Estimated by a model fitted to DFT

Crystal	Symmetry	Case	Method	Remark	Result
HfO2	Pca21	Ni on Hf's site next to Ta on Hf's site	ML-predicted HSE06	shallow levels aren't counted	trap level E_t − E_v (−5/−4) 5.62 eV
α-Al2O3	R-3c	vacancy of O next to interstitial Cr	ML-predicted HSE06	shallow levels aren't counted	acceptor ionization energy (−1/0) 6.87 eV